Estimated by a model fitted to DFT

| formula | theory | remark | work of separation [J/m²] |
|---|---|---|---|
| trigonal Ni2In3(01-11) covered by face-centered cubic Pt(100) | estimated r2SCAN+rVV10 | - | 3.4 |
| H-phase Ti2AlN(10-10) covered by hexagonal Zr3Al3C5(0001) | estimated r2SCAN+rVV10 | - | 1.8 |
| tetragonal BiOBr(001) covered by tetragonal V8N(100) | estimated r2SCAN+rVV10 | this method failed a lab check: work of separation | 1.4 |
| cubic BaZrO3(110) covered by bct In(110) | estimated r2SCAN+rVV10 | this method failed a lab check: work of separation | 0.8 |